All values below are estimates from a machine-learned model of what the named method would give, not calculations or measurements. Some random noise has been added.

For PdGa5 on Si(110) with Pt at an interstitial site at the interface (remark: an idealized interface), we find the ML-r2SCAN best-site segregation energy to be about -3.2 eV.
For the interfacial segregation energy (energy at the preferred interface site, taking the semiconductor interior as zero) of an interstitial Al atom at the interface between Li and SiGe(110) (remark: an idealized interface), ML-r2SCAN yields about -1.94 eV.
The predicted segregation energy (best interface site versus semiconductor bulk, negative values favour pile-up) for interstitial H sitting between the LaSi film and the Ge(110) surface (remark: an idealized interface), using ML-r2SCAN, is -1.4 eV.
The ML-r2SCAN value of the segregation energy (dopant energy at the best interface site minus that inside the semiconductor) for a single vanadium interstitial at the interface between YSb and Si(111) (remark: an idealized interface) is about -1.6 eV.
ML-r2SCAN segregation energy (minimum dopant energy over interface sites minus its energy within the semiconductor) for interstitial Ta placed at the FeGe-on-Ge(110) interface (remark: an idealized interface): -4.4 eV.
Note that the ML-r2SCAN interfacial segregation energy (energy at the preferred interface site, taking the semiconductor interior as zero) for one Cu atom in an interstitial position located at the SiGe(110)/Mo3Ge (A15) boundary (remark: an idealized interface) is -1.6 eV.
Our ML-r2SCAN estimate of the dopant segregation energy (positive if the dopant prefers the semiconductor interior to every interface site) for Sc at an interstitial site at the Si(110) face beneath a layer of HfGe (FeB type) (remark: an idealized interface) is -2.9 eV.
Next is a single N atom replacing Si at the junction of NbCo2Ga and Si(001) (remark: an idealized interface), where ML-r2SCAN puts the minimum segregation energy (interface minus semiconductor interior, at the most favourable site) at -2.49 eV.
We report the ML-r2SCAN interface segregation energy (lowest-energy interface site minus semiconductor bulk site) for a single Mg atom replacing Si located at the Si(111)/Hf3Si2 boundary (remark: an idealized interface) as -2.67 eV.
The ML-r2SCAN data give the energy of segregation (dopant at the optimal interface site minus dopant in the semiconductor) for interstitial Co where Mo3Si meets Si(111) (remark: an idealized interface) as -1.6 eV.
Going by ML-r2SCAN, the segregation energy (best interface site versus semiconductor bulk, negative values favour pile-up) for the CoSi (FeSi type)/SiGe(110) interface with an extra Au atom between lattice sites (remark: an idealized interface) should be -2.4 eV.
In the ML-r2SCAN description of an extra Cu atom between lattice sites at the interface between ScPt (relaxed from COD 1523662) and SiGe(001) (remark: an idealized interface), the dopant segregation energy (best interface site relative to the semiconductor interior, negative if the interface is preferred) is -1.2 eV.
